Properties predicted by machine learning for real and hypothetical materials:

## Cmcm TiSi2(001) on Fm-3m KBr(100)
ML-r2SCAN+rVV10 with HSE06 band edges results
remark: this method failed a lab check
electron barrier height: 2.47 eV

## Ba4RhCu (space group No. 10)
ML-r²SCAN results
electrical resistivity at 300 K: 49 μΩ-cm